Surrogate-model predictions for possibly hypothetical materials

At the ML model of the study of adsorption in HSE06+D4 (starting from r2SCAN+rVV10's structures) level, Cs₂CdSe₂(0 0 1) surface [Cmc2₁, No. 36] shows an adsorption energy of S by HSE06+D4 of 0.04 eV.

At the ML-r2SCAN meta-GGA level, Ti₂Co₃Ag(112̄0) surface [P6₃/mmc, No. 194] shows a work function of 4.14 eV.

According to ML-r2SCAN+rVV10, amorphous Al42Hf32Ta26 oxide (remark: a learned potential made the glass) has a density of 6.89 g/cm³.

At the ML-r2SCAN with HSE06 band edges level, the interface between VSn₂ and GaAs(001) (remark: this method failed a lab check) shows an electron barrier of 0.78 eV.

According to ML-r2SCAN meta-GGA, BaOs₂Al₂(1 0 1) surface [I4/mmm, No. 139] has a work function of 3.38 eV.

At the ML-r2SCAN+rVV10 level, amorphous Sb18In8Ge14Te60 (remark: a learned potential made the glass) shows a Young's modulus of 22.8 GPa.

According to ML-r2SCAN+rVV10, Rb2CoS2 [Ibam] has an electron effective mass of 10.1 electron masses.

According to ML-r2SCAN meta-GGA, Zr8Ir3Ag [P4/mmm] has a predicted band gap of 0.00 eV.

According to ML-HSE06 + spin-orbit coupling, Ge/GaP0.6875Sb0.3125 on GaAs(001) (remark: this method failed a lab check) has an electron barrier from the first layer into the second of 0.27 eV.

At the ML-HSE06 hybrid DFT level, amorphous Si51Al32Sr17 oxynitride with 13% N (remark: a learned potential made the glass) shows a predicted gap with tail states of 4.66 eV.

According to ML-r2SCAN with HSE06 band edges, Ca5Au2 on Si(001), with segregated Sb (remark: this method failed a lab check) has an electron barrier of 0.24 eV.

According to ML-r2SCAN+rVV10, CsCuAg₂GeS₆ [C2/m, No. 12] has an electron effective mass of 1.02 electron masses.

According to ML-r2SCAN meta-GGA, Ca₂LiAlO₄(1 0 1) surface [P4/mmm, No. 123] has an ionization energy of 4.59 eV.

At the ML-r2SCAN meta-GGA level, Ca6Tl2Cr21InP9 [R3m] shows a shear modulus of 47.7 GPa.

According to ML-r2SCAN+rVV10, BeInSiP₃ [P222, No. 16] has a formation energy of -0.35 eV per atom.

According to ML-DD-RSH-CAM, SrY₇Ga₇S₂₃O₆ [P2₁, No. 4] has a predicted band gap of 3.21 eV.

At the ML-r2SCAN with HSE06's shift level, glassy Al–La–Sc–O (19.6 at.% Al, 12.4 at.% La, 8 at.% Sc and 60 at.% O) (remark: a learned potential made the glass; this method failed a lab check) shows a predicted Tauc gap of 5.77 eV.

At the ML-r2SCAN meta-GGA level, Zn₂Ba₃ [P4/m, No. 83] shows a formation energy of -0.11 eV per atom.

At the ML-r2SCAN meta-GGA level, KTlS [P4/nmm, No. 129] (at 300 kelvin) shows an isotopically pure lattice thermal conductivity of 0.78 W/(m K).

At the ML-r2SCAN with HSE06 band edges level, antisite S on the Bi sublattice in Li₂BiAsS₄ [P2₁, No. 4] (remark: further charges may be stable) shows a transition level above valence band (0/-1) of 0.88 eV.

At the ML-r2SCAN meta-GGA level, Sc4PtMo3 [Pmmm] shows a formation energy of -0.23 eV per atom.

At the ML-r2SCAN+rVV10 level, amorphous Al75Si14Hf7Y4 oxide (remark: a learned potential made the glass) shows a Young's modulus of 140 GPa.

According to ML-r2SCAN+U, Fe₄Co₂Tc₆IrO₃₁ [P4mm, No. 99] has a predicted band gap of 0.68 eV.

According to ML-HSE06 hybrid DFT, LaAgSnTe2S [Cmcm] has a predicted band gap of 1.26 eV.